Estimated by a model fitted to DFT

Crystal  Theory  Remark  Result
PtCoO2(0001) on a trigonal GeO2(10-11) substrate  estimated r2SCAN+rVV10  this method failed a lab check: work of separation  ideal work of separation (W_sep) 3.92 J m⁻²
Pbca PdS2(001) on Fddd BaAu2P4(001)  estimated r2SCAN+rVV10  -  ideal work of separation (W_sep) 0.45 J m⁻²
LaTe(100) on a NbRh3(111) substrate  estimated r2SCAN+rVV10  -  ideal work of separation (W_sep) 2.61 J m⁻²
DyNiSb(100) on a Cu2CdGeTe4(001) substrate  estimated r2SCAN+rVV10  -  ideal work of separation (W_sep) 1.79 J m⁻²
SiC(110) (F-43m) on a PtS2(0001) substrate  estimated r2SCAN+rVV10  -  ideal work of separation (W_sep) 0.65 J m⁻²
AuSn4(010) on a ZnSe2(100) substrate  estimated r2SCAN+rVV10  this method failed a lab check: work of separation  ideal work of separation (W_sep) 0.62 J m⁻²
Al(100) on a Rh(100) substrate  estimated r2SCAN+rVV10  -  ideal work of separation (W_sep) 5.74 J m⁻²
Nb5N6(0001) on a BiI3(0001) substrate  estimated r2SCAN+rVV10  this method failed a lab check: work of separation  ideal work of separation (W_sep) 1.35 J m⁻²
LaRu2(110) on a TaRu(101) substrate  estimated r2SCAN+rVV10  -  ideal work of separation (W_sep) 4.29 J m⁻²
TiSi(110) on a ScPt3(100) substrate  estimated r2SCAN+rVV10  -  ideal work of separation (W_sep) 3.94 J m⁻²
AgBr(100) on a NaInSe2(10-14) substrate  estimated r2SCAN+rVV10  -  ideal work of separation (W_sep) 0.75 J m⁻²
SiO2(100) (I-42d) on a KBiS2(10-14) substrate  estimated r2SCAN+rVV10  -  ideal work of separation (W_sep) 1.06 J m⁻²
Be(0001) on a VNi3(001) substrate  estimated r2SCAN+rVV10  -  ideal work of separation (W_sep) 4.58 J m⁻²
ZnF2(100) on a KO(111) substrate  estimated r2SCAN+rVV10  -  ideal work of separation (W_sep) 0.51 J m⁻²
Ag(001) on NbSi2(0001)  estimated r2SCAN+rVV10  this method has passed no lab check, and failed one on pairs that react  separation work 2.31 J m⁻²
SrHg(111) on a BeO(0001)A substrate  estimated r2SCAN+rVV10  this method failed a lab check: work of separation  ideal work of separation (W_sep) 1.62 J m⁻²